Every entry in this file is a machine-learned estimate of what the listed functional would return, not a calculated or measured result. Some random noise has been added.

The binding energy Eb for neutral defects (> 0 is attractive) obtained with ML-estimated HSE06 hybrid DFT for the Ca_Si–F_i center in diamond cubic elemental silicon is about 2.32 eV.
Result for the Y-Br pair (YGe–BrSi) in zinc-blende Si0.5Ge0.5 (ordered alloy phase), ML-estimated HSE06 hybrid DFT level, association energy for neutral defects (> 0 is attractive): 3.04 eV.
Next is the vacancy-dopant cluster In2Sb2V in diamond cubic Si (#227) (remark: all defects neutral), where ML-estimated HSE06 hybrid DFT puts the total vacancy-dopant binding energy at 6.49 eV.
If you need the pairing energy for neutral defects (energy released on pairing) for the Mn_i–Se_Si center in elemental silicon, ML-estimated HSE06 hybrid DFT gives 1.0 eV.
When the Mg–Nb complex (Mg(Ge)–Nbᵢ) in diamond-cubic Ge (Fd-3m) is treated with ML-estimated HSE06 hybrid DFT, the binding energy (positive if they attract) (between neutral defects) is about 2.0 eV.
In ML-estimated HSE06 hybrid DFT, the association energy (positive means attraction) for neutral defects associated with the Co-Re pair (Coᵢ–Re(Si)) in zinc-blende Si₀.₅Ge₀.₅ (F-43m, no. 216, ordered alloy) is about 2.0 eV.
For the Nb_i-Co_Ge associate in α-Ge, ML-estimated HSE06 hybrid DFT gives the binding energy Eb (positive means attraction) for neutral defects as about 2.2 eV.
Density functional theory with ML-estimated HSE06 hybrid DFT puts the interstitial detachment energy (cost of moving the added interstitial far from the cluster, all species neutral) for the complex formed when an interstitial Ta atom joins a vacancy with two C on neighbouring lattice sites in diamond cubic silicon at 4.6 eV.
The ML-estimated HSE06 hybrid DFT prediction for the interstitial trapping energy (energy before capture minus energy after, neutral charge states throughout) of one Ru atom in an interstitial position trapped by a vacancy whose nearest neighbours include four Sn in diamond cubic Si (Fd-3m) is about 2.1 eV.
The ML-estimated HSE06 hybrid DFT number for the binding energy E<sub>b</sub> for neutral defects (energy cost of separating the pair) of interstitial Au next to interstitial Hf in diamond cubic Si (Fd-3m) is 1.6 eV.
With exchange and correlation described by ML-estimated HSE06 hybrid DFT, the binding energy Eb (neutral defects, energy cost of separating the pair) for Cu on Ge's site next to interstitial Mo in diamond-cubic Ge (Fd-3m) is 1.9 eV.
We consider the Cu-Cr pair (Cu_Si–Cr_Si) in Si, for which the ML-estimated HSE06 hybrid DFT binding energy (positive if they attract) (between neutral defects) is 0.5 eV.
